Estimated by a model fitted to DFT

P occupying one N site as a nearest neighbour of Y at a site normally held by Ga in wurtzite GaN was studied in ML-HSE06 (remark: shallow levels aren't counted), where its transition level for +5/+4 relative to the VBM equals 0.04 eV.
The Be_B-Sb_B pair in h-BN in P63/mmc was studied in surrogate HSE06 (remark: shallow levels aren't counted), where its +1/0 thermodynamic level (from VBM) equals 3.2 eV.
The nearest-neighbour configuration of the F_i defect and Hf at a site normally held by Si in 4H-SiC in P63mc was studied in ML-predicted HSE06 (remark: shallow levels aren't counted), where its transition level above valence band (+1/-1) equals 1.07 eV.
The Ca_Ti-Mn_Ti pair in rutile TiO2 in P42/mnm was studied in ML-estimated HSE06 (remark: shallow levels aren't counted), where its E(-1/-2) − E_VBM equals 0.93 eV.
Si at a site normally held by Al as a nearest neighbour of the Be_i defect in θ-Al2O3 was studied in estimated HSE06 (remark: shallow levels aren't counted), where its +3/+1 thermodynamic level (from VBM) equals 4.15 eV.
Substitutional C on the F sublattice next to a Mn atom at an interstitial site in cubic CaF2 was studied in ML-HSE06 (remark: shallow levels aren't counted), where its location of ε(+2/+1) above the valence band edge equals 4.27 eV.
Within ML-estimated HSE06, the As_Si-Y_Si pair in β-Si3N4 (remark: shallow levels aren't counted) is found to have a +1/0 charge-state transition energy above the VBM of 0.41 eV.
Within ML-estimated HSE06, one S atom in place of a host As atom with an extra Cl atom between lattice sites as its nearest neighbour in CuAu-I ordered InGaAs2 (an ordered alloy) (remark: shallow levels aren't counted) is found to have a transition level above valence band (+2/0) of 0.11 eV.
Rhenium in place of one hafnium atom paired with an extra, interstitial cobalt atom in monoclinic HfO2 in P21/c was studied in surrogate HSE06 (remark: shallow levels aren't counted), where its +4/+3 charge-state transition energy above the VBM equals 2.08 eV.
Within surrogate HSE06, a W_La substitution beside a Si atom occupying an Al site in rhombohedral LaAlO3 (remark: shallow levels aren't counted) is found to have an energy of the +1/0 transition above the valence band top of 4.65 eV.
The Pd_Si substitutional defect paired with the Ag_Si substitutional defect at nearest-neighbour distance in diamond cubic Si was studied in ML-predicted HSE06 (remark: shallow levels aren't counted), where its transition level above valence band (0/-1) equals 0.62 eV.
Within ML-predicted HSE06, Si at a site normally held by O and C on the Zr sublattice side by side in monoclinic ZrO2 in P21/c (remark: shallow levels aren't counted) is found to have a transition level above valence band (+4/+2) of 2.78 eV.
A complex of a tellurium atom occupying an oxygen site and an extra, interstitial fluorine atom in wurtzite ZnO was studied in surrogate HSE06 (remark: shallow levels aren't counted), where its transition level above valence band (+2/+1) equals 0.2 eV.
Within surrogate HSE06, P substituting for S in the first coordination shell of Se occupying one S site in zinc-blende ZnS (remark: shallow levels aren't counted) is found to have a 0/-1 ionization level above the VBM of 0.83 eV.
Within estimated HSE06, a complex of Be in place of one Zr atom and substitutional Ga on the Hf sublattice in Hf0.5Zr0.5O2 in hafnia's polar orthorhombic form, with Hf and Zr in alternate (001) planes (remark: shallow levels aren't counted) is found to have a -1/-3 charge-state transition energy above the VBM of 1.71 eV.
Ge on the Si site next to interstitial Cr in alpha-quartz SiO2 in P3221 was studied in surrogate HSE06 (remark: shallow levels aren't counted), where its 0/-1 ionization level above the VBM equals 7.02 eV.
The Ca_In-Na_i pair in c-In2O3 was studied in estimated HSE06 (remark: shallow levels aren't counted), where its thermodynamic +1/0 level above the valence band equals 0.32 eV.
Within surrogate HSE06, F on O's site next to Se on N's site in sinoite (Si2N2O) (remark: shallow levels aren't counted) is found to have a 0/-2 ionization level above the VBM of 5.55 eV.
Within ML-predicted HSE06, the nearest-neighbour configuration of a vacant S site and a single Mn interstitial in molybdenite (MoS2) in P63/mmc (remark: shallow levels aren't counted) is found to have a thermodynamic charge transition level (+1/0) from the valence band of 0.71 eV.
Within ML-HSE06, Al at a Si site paired with a Sc atom occupying a Si site in zircon, ZrSiO4 (remark: shallow levels aren't counted) is found to have an energy of the 0/-1 transition above the valence band top of 0.89 eV.
Within estimated HSE06, Al on Hf's site next to interstitial C in hafnon, HfSiO4 (remark: shallow levels aren't counted) is found to have a transition level above valence band (0/-1) of 4.32 eV.
Interstitial Fe next to interstitial H in cubic Sc2O3 was studied in surrogate HSE06 (remark: shallow levels aren't counted), where its position of the +2/+1 level above the VBM equals 3.19 eV.